MgAl2Se4 (I-42m) by ML-r²SCAN+rVV10 -> shear modulus 21.8 GPa
cobalt containing dissolved rhodium at 600 kelvin by ML-r2SCAN meta-GGA -> Gibbs free energy of grain boundary segregation -0.23 eV